To the reader: each result here is what a machine-learned model estimates the named functional would give, not a calculation or measurement. Some random noise has been added.

Here the interface segregation energy (lowest-energy interface site minus semiconductor bulk site) for gallium on a host lattice site at the plane of contact between TaB$_2$ and SiGe(110) (remark: an idealized interface) is given by ML-DFT (r2SCAN) as -0.2 eV.
System: the vacancy-dopant cluster Si3V in diamond-cubic germanium (Fd-3m, no. 227) after capturing molybdenum at an interstitial site; functional: ML-hybrid DFT (HSE06); interstitial trapping energy (energy before capture minus energy after, neutral charge states throughout): about 4.42 eV.
According to ML-DFT (r2SCAN), the segregation energy per dopant atom for one magnesium atom in place of a host Ge atom at the Ge(111) face beneath a layer of HfC (remark: an idealized interface) equals -1.8 eV.
Here the film-substrate work of separation (including relaxation, with the impurity remaining on the surface where it is more stable) for the RuAl(110)-on-ReB$_2$(10$\bar{1}$0) interface carrying 3.7 atoms of carbon per square nanometre (remark: this method has passed no lab check, and failed one on pairs that react) is given by ML-r2SCAN+rVV10 as about 3.95 J/m2.
